Surrogate-model predictions

{"formula": "Hf5Ge3(10-10) (P6_3/mcm)/Ru5Si3(110) (Pbam) interface", "xc": "surrogate r²SCAN+rVV10", "interface separation energy [J/m^2]": 4.73}
{"formula": "YbSi2(11-20) (P6/mmm)/Hf2S(10-12) (P6_3/mmc) interface", "xc": "surrogate r²SCAN+rVV10", "interface separation energy [J/m^2]": 2.48}
{"formula": "Fm-3m KI(110) on Pnma SrGd2O4(001)", "xc": "surrogate r²SCAN+rVV10", "interface separation energy [J/m^2]": 0.41}
{"formula": "CoSi(100) (P2_13)/CsAu(110) (Pm-3m) interface", "xc": "surrogate r²SCAN+rVV10", "remark": "this method failed a lab check: work of separation", "interface separation energy [J/m^2]": 1.06}
{"formula": "ErMg(110) (Pm-3m)/Cu3VS4(110) (P-43m) interface", "xc": "surrogate r²SCAN+rVV10", "remark": "this method failed a lab check: work of separation", "interface separation energy [J/m^2]": 2.42}
{"formula": "Ni2In3(0001) (P-3m1)/ZrSe3(001) (P2_1/m) interface", "xc": "surrogate r²SCAN+rVV10", "remark": "this method failed a lab check: work of separation", "interface separation energy [J/m^2]": 0.78}
{"formula": "TaS2(0001) (P6_3/mmc)/ScSb(100) (Fm-3m) interface", "xc": "surrogate r²SCAN+rVV10", "interface separation energy [J/m^2]": 0.68}
{"formula": "CoAl(100) (Pm-3m)/Ge(111) (Fd-3m) interface", "xc": "surrogate r²SCAN+rVV10", "remark": "this method failed a lab check: work of separation", "interface separation energy [J/m^2]": 4.02}
{"formula": "Im-3m Mo(100) on I41/amd WB(112)", "xc": "surrogate r²SCAN+rVV10", "interface separation energy [J/m^2]": 5.55}
{"formula": "HoRh(110) (Pm-3m)/As(0001) (R-3m) interface", "xc": "surrogate r²SCAN+rVV10", "interface separation energy [J/m^2]": 1.91}
{"formula": "NbFeSb(110) (F-43m)/SrMg2Bi2(0001) (P-3m1) interface", "xc": "surrogate r²SCAN+rVV10", "interface separation energy [J/m^2]": 1.4}
{"formula": "Fm-3m K2Se(110) on Cmcm CaPtO3(110)", "xc": "surrogate r²SCAN+rVV10", "interface separation energy [J/m^2]": 1.22}
{"formula": "F-43m AlSb(100) on Fm-3m NaBr(100)", "xc": "surrogate r²SCAN+rVV10", "interface separation energy [J/m^2]": 0.29}
{"formula": "Ba2Nb5O9(001) (P4/mmm)/LaAsTe(101) (Pnma) interface", "xc": "surrogate r²SCAN+rVV10", "remark": "this method failed a lab check: work of separation", "interface separation energy [J/m^2]": 0.97}
{"formula": "Pt2Si3(0001) (P6_3/mmc)/Tm(10-10) (P6_3/mmc) interface", "xc": "surrogate r²SCAN+rVV10", "interface separation energy [J/m^2]": 3.67}
{"formula": "Bi4Se3(0001) (R-3m)/Bi2Ir2O7(100) (Fd-3m) interface", "xc": "surrogate r²SCAN+rVV10", "interface separation energy [J/m^2]": 0.6}
{"formula": "Pbcn V2C(010) on Fd-3m MgCu2(110)", "xc": "surrogate r²SCAN+rVV10", "interface separation energy [J/m^2]": 3.52}
{"formula": "Ti3Al(20-21) (P6_3/mmc)/Pd4Se(100) (P-42_1c) interface", "xc": "surrogate r²SCAN+rVV10", "interface separation energy [J/m^2]": 5.06}
{"formula": "Ir(111) coating on Ti-terminated Ti3SiC2(0001)", "xc": "surrogate r²SCAN+rVV10", "remark": "this method has passed no lab check, and failed one on pairs that react", "work of interfacial separation per unit area [J/m^2]": 6.11}
{"formula": "HfN(100) (Fm-3m)/Ag2F(10-10) (P-3m1) interface", "xc": "surrogate r²SCAN+rVV10", "interface separation energy [J/m^2]": 2.63}
{"formula": "Cr2AlC(10-10) (P6_3/mmc)/ZnS(10-10) (P6_3mc) interface", "xc": "surrogate r²SCAN+rVV10", "remark": "this method failed a lab check: work of separation", "interface separation energy [J/m^2]": 1.09}
{"formula": "Rh(100) (Fm-3m)/RbSmO2(10-14) (R-3m) interface", "xc": "surrogate r²SCAN+rVV10", "remark": "this method failed a lab check: work of separation", "interface separation energy [J/m^2]": 1.33}
{"formula": "Ni3Si(111) (Pm-3m)/SiO2(101) (P4_12_12) interface", "xc": "surrogate r²SCAN+rVV10", "remark": "this method failed a lab check: work of separation", "interface separation energy [J/m^2]": 2.22}
{"formula": "Ce(001) coating on Mg-terminated KMgF3(001)", "xc": "surrogate r²SCAN+rVV10", "remark": "this method failed a lab check: a work of adhesion's change between two substrates", "work of interfacial separation per unit area [J/m^2]": 0.73}
{"formula": "P-3m1 SnSe2(0001) on R3c ZnSnO3(11-20)", "xc": "surrogate r²SCAN+rVV10", "interface separation energy [J/m^2]": 0.27}
{"formula": "Fm-3m Fe3Al(100) on Pnma CsPbBr3(010)", "xc": "surrogate r²SCAN+rVV10", "remark": "this method failed a lab check: work of separation", "interface separation energy [J/m^2]": 1.12}
{"formula": "BiGaO3(010) (Pcca)/BiTaO4(010) (Pnna) interface", "xc": "surrogate r²SCAN+rVV10", "interface separation energy [J/m^2]": 1.54}
{"formula": "Pt(111) coating on Nb-terminated NbB2(0001)", "xc": "surrogate r²SCAN+rVV10", "remark": "this method has passed no lab check, and failed one on pairs that react", "work of interfacial separation per unit area [J/m^2]": 6.14}
{"formula": "Ru(0001) (P6_3/mmc)/Cu2ZnGeSe4(001) (I-42m) interface", "xc": "surrogate r²SCAN+rVV10", "remark": "this method failed a lab check: work of separation", "interface separation energy [J/m^2]": 1.86}
{"formula": "Sr3SiO(010) (Pnma)/LiOH(001) (P4/nmm) interface", "xc": "surrogate r²SCAN+rVV10", "interface separation energy [J/m^2]": 0.67}
{"formula": "Na(110) (Im-3m)/NiAl(110) (Pm-3m) interface", "xc": "surrogate r²SCAN+rVV10", "interface separation energy [J/m^2]": 1.33}
{"formula": "Rb2Te(111) (Fm-3m)/Ca2Pt3O8(0001) (R-3m) interface", "xc": "surrogate r²SCAN+rVV10", "interface separation energy [J/m^2]": 1.03}